Calculated results with some random noise added

| crystal | space group | case | functional | remark | activation energy for migration (within the (0 0 1) plane) [eV] |
|---|---|---|---|---|---|
| La2O3 | P-3m1 | interstitial As in charge state +3, hexagonal | approximate HSE06 | The lowest form's or the saddle's largest moves, in the smaller cell and then in HSE06, add up to over 0.8 Å, so HSE06's value is less sure | 1.58 |